In place of calculations or measurements, all entries below give a machine-learned model's estimate of what the named method would yield. Some random noise has been added.

The ML-predicted HSE06 number for the association energy (neutral defects, positive if bound) of the Pt-Zr pair (Ptᵢ–Zrᵢ) in zirconium silicate (ZrSiO₄) (I4₁/amd) is 2.46 eV.
At the ML-predicted r2SCAN level, the dopant segregation energy (positive if the dopant prefers the semiconductor interior to every interface site) for Ge on a host lattice site at the V₂H/Si(001) interface (remark: an idealized interface) is -0.47 eV.
With ML-predicted HSE06, the pairing energy for neutral defects (energy released on pairing) for the scandium–lithium complex (Scᵢ–Liᵢ) in α-quartz GeO₂ is 0.4 eV.
Based on ML-predicted r2SCAN, the interface segregation energy (referenced to the dopant inside the semiconductor, negative if the best interface site attracts it) for the Cr interstitial at an interface site in the VRh (relaxed from COD 1523175)/Si(001) stack (remark: an idealized interface) is estimated at -1.29 eV.
Applied to a Fe interstitial defect adjacent to a substitutional Ru impurity in Si-I, ML-predicted HSE06 gives the binding energy (positive if they attract) (between neutral defects) as 1.7 eV.
At the ML-predicted HSE06 level, the pair binding energy for neutral defects (energy cost of separating the pair) for interstitial Cr next to interstitial O in Cu2O (Pn-3m) is about 3.5 eV.
The bulk-to-interface transfer energy (dopant energy at the best interface site minus that in the semiconductor) for one B atom in place of a host Si atom at the interface of Y₃Si₅ on SiGe(110) (remark: an idealized interface), according to ML-predicted r2SCAN, is -1.3 eV.
In the case of the VGe₂/SiGe(110) heterointerface hosting the S-on-Si substitution (remark: an idealized interface), the segregation energy per atom (most stable interface position minus a position inside the semiconductor) from ML-predicted r2SCAN is -2.57 eV.
Entry for the RhSi/Si(001) heterointerface hosting a substitutional As atom (remark: an idealized interface): ML-predicted r2SCAN segregation energy (final minus initial energy as the dopant leaves the semiconductor interior for the best interface site) = -0.55 eV.
Result for Bi on O's site next to Bi on O's site in HfZrO4 (Pc, an ordered alloy), ML-predicted HSE06 level, binding energy (positive if they attract) (between neutral defects): 0.8 eV.
When TaSi₂(112̄1) covered first with a sheet density of 1.4e15 Zr atoms per cm² and then with CuZn(110) (remark: this method has passed no lab check, and failed one on pairs that react) is treated with ML-predicted r2SCAN+rVV10, the work of separation after relaxation is about 3.2 J m⁻².
Estimated binding energy Eb (neutral pair from neutral constituents, positive means attraction) for the O–Mo complex (O_{C}–Moᵢ) in 4H-silicon carbide (ML-predicted HSE06): about 2.17 eV.
Using ML-predicted r2SCAN, we find that the relaxed work of separation for Mo-terminated SrMoO₃(001) coated with Mo(110), with 4.8 atoms of O per square nanometre at the boundary (remark: not checked against measurements) is 1.5 J m⁻².
For interstitial Li at the plane of contact between Pd and Si(001) (remark: an idealized interface), the interface segregation energy expected from ML-predicted r2SCAN is -1.03 eV.
Note on the NiAl(110)-on-LaScO₃(100) interface carrying 9.8 atoms of H per square nanometre (remark: not checked against measurements): work of separation after relaxation with ML-predicted r2SCAN is 1.0 J m⁻².
Question: For the amorphous HfO₂/Si(001) interface with the vanadium interstitial (remark: an idealized interface; a learned potential made the glass), what is the segregation energy (minimum dopant energy over interface sites minus its energy within the semiconductor) in ML-predicted r2SCAN? Answer: -0.2 eV.
The table lists the ML-predicted HSE06 binding energy (positive if they attract) (between neutral defects) for a bromine–aluminum defect pair (Br<sub>N</sub>–Al<sub>i</sub>) in c-boron nitride as -0.39 eV.
Our ML-predicted HSE06 estimate of the E_bind (energy released on pairing) for neutral pair from neutral constituents for the (Sc_i–Mg_Sn) defect complex in rutile tin dioxide is 5.48 eV.
